ML-DFT-r2SCAN gives Ag₃Cs₃F₈Zn (space group #123) a CB1–CB2 separation of 2.4 eV. ML-DFT-r2SCAN predicts that arsenic trifluoride (space group #167) has a CB1–CB2 separation of 0.2 eV. ML-r²SCAN+rVV10 gives As₂Rb₈S (space group #71) a CB1–CB2 separation of 1.3 eV. ML-DFT-r2SCAN predicts that B₉Ba₃O₁₈Sc (space group #176) has a CB1–CB2 separation of 0.0 eV. ML-r²SCAN+rVV10 predicts that Ac₂GdLaO₈ (space group #15) has a CB1–CB2 separation of 0.2 eV. ML-DFT-r2SCAN gives Al₃C₃La (space group #194) a CB1–CB2 separation of 0.1 eV. ML-DFT-r2SCAN gives Cu₂O₃Zn₂ (space group #166) a CB1–CB2 separation of 2.5 eV. ML-DFT-r2SCAN predicts that Bi₃O₁₀P₂V (space group #1) has a CB1–CB2 separation of 0.7 eV. ML-DFT-r2SCAN gives RbB3O3F2(OH)2 (space group P21/c) a CB1–CB2 separation of 0.9 eV. ML-r²SCAN+rVV10 predicts that Cu₂Se₃Si (space group #14) has a CB1–CB2 separation of 0.4 eV. ML-DFT-r2SCAN predicts that Al₂O₇Zr₂ (space group #12) has a CB1–CB2 separation of 0.4 eV. ML-DFT-r2SCAN predicts that WMoS6 (space group Amm2) has a CB1–CB2 separation of 0.2 eV.